# Approximate values from a learned model for possibly hypothetical materials (not first-principles results)

Within ML-r2SCAN+rVV10 with HSE06 band edges, orthorhombic ZrGe2(001) on top of orthorhombic Al4CO4(010) (remark: this method failed a lab check) is found to have an electron barrier of 1.60 eV.

Within ML-r2SCAN+rVV10 with HSE06 band edges, orthorhombic Ni2Si(001) on top of tetragonal Ba2HfS4(001), lattice match 2 (remark: this method failed a lab check) is found to have an electron barrier of -0.54 eV.

monoclinic Ni3Sn4(100) on top of trigonal HfS2(0001) was studied in ML-r2SCAN+rVV10 with HSE06 band edges (remark: this method failed a lab check), where its electron barrier equals 0.27 eV.

tetragonal Ti2N(210) on top of Cu2O3(010) (Fdd2), lattice match 2 was studied in ML-r2SCAN+rVV10 with HSE06 band edges (remark: this method failed a lab check), where its electron barrier equals 0.41 eV.

Within ML-r2SCAN+rVV10 with HSE06 band edges, P4/mmm TiAl(110) on Pmc21 AlGaN2(110) [wurtzite (10-10)], fit 2 (remark: this method failed a lab check) is found to have an electron barrier of 1.77 eV.

Within ML-r2SCAN+rVV10 with HSE06 band edges, Pm-3m ZrRh3(100) on Fm-3m Rb2O(111), fit 3 (remark: this method failed a lab check) is found to have an electron barrier of 2.07 eV.

B1 LaBi(100) on top of tetragonal Cu2ZnSiTe4(001) was studied in ML-r2SCAN+rVV10 with HSE06 band edges (remark: this method failed a lab check), where its electron barrier equals 0.39 eV.

tetragonal MoSi2(110) on top of orthorhombic GaO2H(100) was studied in ML-r2SCAN+rVV10 with HSE06 band edges (remark: this method failed a lab check), where its electron barrier equals 0.79 eV.

Within ML-r2SCAN+rVV10 with HSE06 band edges, cubic LuPd(110) on top of rhombohedral SrUO4(11-20) (remark: this method failed a lab check) is found to have an electron barrier of 0.53 eV.

Within ML-r2SCAN+rVV10 with HSE06 band edges, cubic ZrRu(100) on top of ReO3-type ScF3(100) (remark: this method failed a lab check) is found to have an electron barrier of 1.69 eV.

Within ML-r2SCAN+rVV10 with HSE06 band edges, tetragonal NbTe4(111) on top of tetragonal CdZnTe2(100) [zincblende (110)] (remark: this method failed a lab check) is found to have an electron barrier of 0.93 eV.

orthorhombic TiSi(001) on top of hexagonal InGaO3(0001) was studied in ML-r2SCAN+rVV10 with HSE06 band edges (remark: this method failed a lab check), where its electron barrier equals -0.33 eV.

Within ML-r2SCAN+rVV10 with HSE06 band edges, tetragonal Pt2Si(100) on top of tetragonal Ca3BN3(110) (remark: this method failed a lab check) is found to have an electron barrier of 0.69 eV.

tetragonal Ta2B(101) on top of trigonal Ge2Sb2Te5(0001) was studied in ML-r2SCAN+rVV10 with HSE06 band edges (remark: this method failed a lab check), where its electron barrier equals 0.12 eV.

tetragonal Ni3P(110) on top of orthorhombic MgTe2O5(001) was studied in ML-r2SCAN+rVV10 with HSE06 band edges (remark: this method failed a lab check), where its electron barrier equals 1.94 eV.

Within ML-r2SCAN+rVV10 with HSE06 band edges, trigonal Sc2C(0001) on top of monoclinic Ga4GeO8(20-1) (remark: this method failed a lab check) is found to have an electron barrier of 0.30 eV.